{"compound": "Pt(Co) alloy at 600 K", "method": "ML-DFT-r2SCAN", "segregation free energy at grain boundaries (ΔF_seg) [eV]": 0.0}
{"compound": "Be in Al at 500 K", "method": "ML-DFT-r2SCAN", "segregation free energy at grain boundaries (ΔF_seg) [eV]": -0.4}
{"compound": "Ag(Mn) alloy at 900 K", "method": "ML-DFT-r2SCAN", "segregation free energy at grain boundaries (ΔF_seg) [eV]": 0.0}
{"compound": "Cu(Mn) alloy at 800 K", "method": "ML-DFT-r2SCAN", "segregation free energy at grain boundaries (ΔF_seg) [eV]": -0.2}
{"compound": "As in Cu at 650 K", "method": "ML-DFT-r2SCAN", "segregation free energy at grain boundaries (ΔF_seg) [eV]": -0.6}
{"compound": "Re in Cu at 500 K", "method": "ML-DFT-r2SCAN", "segregation free energy at grain boundaries (ΔF_seg) [eV]": -0.3}
{"compound": "Ag(Hg) alloy at 750 K", "method": "ML-DFT-r2SCAN", "segregation free energy at grain boundaries (ΔF_seg) [eV]": -0.1}
{"compound": "Pt(Tl) alloy at 800 K", "method": "ML-DFT-r2SCAN", "segregation free energy at grain boundaries (ΔF_seg) [eV]": -0.4}
{"compound": "Pd(Zn) alloy at 450 K", "method": "ML-DFT-r2SCAN", "segregation free energy at grain boundaries (ΔF_seg) [eV]": -0.1}
{"compound": "Re in Al at 400 K", "method": "ML-DFT-r2SCAN", "segregation free energy at grain boundaries (ΔF_seg) [eV]": -0.3}
{"compound": "Cu(F) alloy at 450 K", "method": "ML-DFT-r2SCAN", "segregation free energy at grain boundaries (ΔF_seg) [eV]": -1.0}
{"compound": "Ir(Na) alloy at 500 K", "method": "ML-DFT-r2SCAN", "segregation free energy at grain boundaries (ΔF_seg) [eV]": -1.0}